README: all listed values are machine-learned estimates of what the stated method would give and should not be cited as calculations or measurements. Some random noise has been added.

Estimated binding energy for interstitial Co adjacent to the Au-on-Si substitution in Si (Fd-3m) (remark: all defects neutral) (estimated HSE06): 0.9 eV.
According to estimated HSE06, the neutral complex binding energy for a complex of Hf on the Ge sublattice and interstitial Ni at nearest-neighbour separation in germanium equals 1.0 eV.
Within estimated r2SCAN, the segregation energy per dopant atom for Sb on a host lattice site at the Ge(001) face beneath a layer of PtGe2 (CaCl2 type) (remark: an idealized interface) comes to -1.3 eV.
System: the nearest-neighbour configuration of an extra Co atom between lattice sites and Mo occupying one Hf site in HfSiO4 (I41/amd); functional: estimated HSE06; pair binding energy (neutral charge states, negative if unbound): 4.99 eV.
At the estimated HSE06 level, the neutral-pair binding energy for the V_O defect paired with the Ge_Hf substitutional defect at nearest-neighbour distance in HfSiO4 (I41/amd) is 1.5 eV.
Here the relaxed work of separation (impurity left on the energetically preferred surface) for an overlayer of TiN(001) on Ru-ended caesium chloride-type RuSi(111) with 5.5 atoms/nm² of F at the buried interface (remark: not checked against measurements) is given by estimated r2SCAN as 0.59 J/m².
[estimated r2SCAN] The relaxed separation work (lower of the values for leaving the impurity on the film or on the substrate) for Pb(001) in contact with ζ-Fe2N-type Mo2C(101) across an interface containing 8.6 atoms/nm² of Cl (remark: not checked against measurements) is 0.08 J/m2.
For germanium with interstitial Co sitting right next to Zr at an interstitial site (remark: all defects neutral), the defect-pair binding energy expected from estimated HSE06 is about 1.45 eV.
Property: pair binding energy; system: a defect pair in silicon with the Nb_Si substitutional defect next to a substitutional As atom (remark: all defects neutral); estimated HSE06 value: about 1.1 eV.
Turning to the Zr5Ge3/Ge(110) heterointerface hosting one Zn atom in place of a host Ge atom (remark: an idealized interface), the estimated r2SCAN best-site segregation energy amounts to -1.1 eV.
The total binding energy for a vacancy decorated with three Mg and one B on adjacent substitutional sites in silicon (remark: all defects neutral), according to estimated HSE06, is 5.3 eV.
At the estimated HSE06 level, the neutral-state binding energy for Hf substituting for Te and a vacancy on the Mo sublattice side by side in monolayer MoTe2 is 3.5 eV.
For a system consisting of In(101) bonded to rutile-type MgF2(110) with Si at 0.91 monolayer coverage in between (remark: this method failed a lab check: a work of adhesion's change between two substrates), the estimated r2SCAN+rVV10 interfacial work of separation is about 0.38 J/m².
For a complex of vanadium on the Ga sublattice and substitutional Ca on the Ga site at nearest-neighbour separation in InGaAs2 (P-4m2), we find the estimated HSE06 binding energy (separated minus paired, all defects neutral) to be 1.0 eV.
